Estimates for ideal, clean interfaces

## tetragonal NbP(103) grown on rhombohedral GeSb2Te4(0001)
ML-predicted r2SCAN+rVV10 results
remark: this method failed a lab check: work of separation
work of separation: 0.6 J m-2